A machine-learned model estimated all of the following values to approximate the stated functional; they are not calculations or measurements. Some random noise has been added.

If you need the dopant segregation energy (best interface site relative to the semiconductor interior, negative if the interface is preferred) for a single Mo interstitial at the interface between V3Sn and Si(111) (remark: an idealized interface), ML-predicted r2SCAN gives about -1.78 eV.
Property: bulk-to-interface segregation energy; system: one Zr atom in an interstitial position where Ir2Si meets Si(110) (remark: an idealized interface); ML-predicted r2SCAN value: about -3.7 eV.
Our ML-predicted HSE06 estimate of the incremental interstitial binding energy for Si (Fd-3m) containing interstitial F attached to a vacancy with one N on neighbouring lattice sites (remark: all defects neutral) is 2.64 eV.
What does ML-predicted r2SCAN give for the relaxed work of separation (cost per unit area of detaching the film, with the impurity on the more favourable face) of Pb-ended PbTiO3(100) (tetragonal perovskite structure) coated with Re(0001), with Mg at an areal density of 6.9 nm^-2 at the boundary (remark: not checked against measurements)? 1.8 J/m².
Checked the ML-predicted r2SCAN relaxed adhesion energy (work per area to split the interface, minimized over which surface keeps the impurity) for the Mo(110)/Nb2O5(111) (B-type pentoxide structure) stack with 5.0e14 O atoms per square centimetre between the layers (remark: not checked against measurements) and got 0.48 J/m2.
Property: pair binding energy; system: Cu at an interstitial site immediately neighbouring Hf at an interstitial site in SiGe (F-43m) (remark: all defects neutral); ML-predicted HSE06 value: 0.7 eV.
Evaluating the binding energy (neutral pair relative to its separate neutral parts, positive if bound) for one N atom in an interstitial position and an interstitial Pt atom on neighbouring sites in zircon, ZrSiO4 with ML-predicted HSE06 gives 5.0 eV.
Q: What is the ML-predicted r2SCAN best-site segregation energy for Te on a host lattice site at the interface of Si(001) with an overlayer of Ni (remark: an idealized interface)? A: about -2.8 eV.
In the case of substitutional Be on the Si site at the junction of WSi2 and Si(001) (remark: an idealized interface), the interfacial segregation energy (energy at the preferred interface site, taking the semiconductor interior as zero) from ML-predicted r2SCAN is about -1.4 eV.
For the Nb interstitial bound to a complex of one vacancy and two In on adjoining lattice sites in Si, the attachment energy (one extra neutral interstitial joining a neutral cluster, positive if bound) at the ML-predicted HSE06 level of theory is 2.1 eV.
The short answer is that the ML-predicted r2SCAN segregation energy (dopant energy at the best interface site minus that inside the semiconductor) for a single Co interstitial at the Si(110) face beneath a layer of V3Ge (remark: an idealized interface) is -2.78 eV.
Method: ML-predicted HSE06; property: pair binding energy (energy of the isolated neutral defects minus that of the neutral pair); structure: the first-neighbour pair formed by La on the Ge sublattice and interstitial Sc in SiGe, ordered as zinc blende (the real alloy is random); value: 2.74 eV.
Estimated work of adhesion (energy per area to part the interface into relaxed surfaces, leaving the impurity where the energy is lower) for the Tl(0001)/PtSi(011) (MnP structure) boundary decorated with 9.4 atoms of C per square nanometre (remark: this method has passed no lab check, and failed one on pairs that react) (ML-predicted r2SCAN+rVV10): 1.08 J/m².
With the ML-predicted HSE06 functional, the binding energy (separated minus paired, all defects neutral) for anatase TiO2 with N occupying one O site sitting right next to interstitial Co works out to about 2.9 eV.
Our ML-predicted HSE06 estimate of the binding energy (cost of moving the two defects far apart, all species neutral) for substitutional Hf on the Ge site and one B atom in an interstitial position side by side in SiGe is 3.8 eV.
